Machine-learning estimates, not calculations

estimated r²SCAN+rVV10 run on Pm-3m ScPd3(100) on Fm-3m LiI(100) (remark: this method failed a lab check: work of separation) finished: work per unit area to separate the interface into two free surfaces = 0.85 J/m^2
estimated r²SCAN+rVV10 run on P4/mmm TiAl(001) on Pnma BiF3(010) (remark: this method failed a lab check: work of separation) finished: work per unit area to separate the interface into two free surfaces = 3.35 J/m^2